# A fitted model's guesses for possibly hypothetical materials (not simulated directly)

According to ML-hybrid DFT (HSE06), Bi3SnTe4Y8 in R-3m has an estimated energy gap of 0.00 eV.
At the ML-hybrid DFT (HSE06) level, cubic perovskite silver niobium oxide shows an estimated energy gap of 2.70 eV.
At the ML-DD-r2SCANH with spin-orbit coupling level, ordered Ca3Sb1.5As0.5 in P21/c shows an estimated energy gap of 1.73 eV.
At the ML-DD-RSH-CAM with spin-orbit coupling level, BaAl2ThO6 in P4/nbm shows an estimated energy gap of 6.65 eV.